Learned estimates of DFT results for possibly hypothetical materials

Within ML-r²SCAN, a (011)-oriented surface of Fe₂AsP in Pmc2₁, No. 26 is found to have a surface energy of 1.30 J/m2.